Machine-learning estimates for known or invented materials (not calculations).

When Y(HSeO₃)(SeO₃)·2H₂O (P2₁2₁2₁) is calculated with ML-r2SCAN+rVV10, the hole effective mass m_h* is 7.0 m0.

When GaSr₂Ge(001) (P2₁/m) is calculated with ML-r2SCAN, the surface formation energy is 0.47 J/m2.

We ran ML-r2SCAN+rVV10 on C12H14O7 (P-3m1) and found that its formation energy per atom is -0.45 eV per atom.

We ran ML-r2SCAN on a-Si₂₉.₆Sc₂Ti₂O₆₆.₃ (remark: a learned potential made the glass) and found that its estimated energy gap including band tails is 3.95 eV.